Approximate values from a learned model for real and hypothetical materials (not first-principles results)

Ti3Ta2N4 (C2/m) was studied in ML-DFT (r2SCAN), where its vibrational free energy (1000 K) equals -205 meV/atom. Within ML-DFT (r2SCAN), O3SiTi2 (P63/mmc) is found to have a states at Fermi level of 0.23 per eV per atom. Ca3VO4 (P2/c) was studied in ML-r2SCAN+U and HSE06, where its total infrared intensity equals 4906 km/mol. Cs3Au2O4 (C2) was studied in ML-hybrid DFT (HSE06), where its predicted least direct gap equals 1.9 eV.